Properties predicted by machine learning for known or invented materials (not simulated directly):

cubic RhInZn in #216 was studied in ML-r²SCAN, where its free-carrier plasma frequency equals 7.07 eV.

the crystalline CuTa/amorphous Al₂O₃ interface was studied in ML-r²SCAN (remark: a learned potential made the glass; this method failed a lab check), where its WF_eff equals 4.03 eV.